Approximate values from a learned model (not first-principles results).

formula, space group, method, result
AlZnPt2Co, "I-4m2, #119", ML-r2SCAN, stiffness coefficient c66 83.4 GPa
Nb3PtSc4, "P4/mmm, #123", ML-r2SCAN, interband part of Im ε(ω) at a photon energy of 3 eV 12.7
In2GaP3, "Cc, #9", ML-r²SCANh, volume 23.8 Å3/atom
La4AlZn, C2/c, ML-r2SCAN, stiffness coefficient c33 57 GPa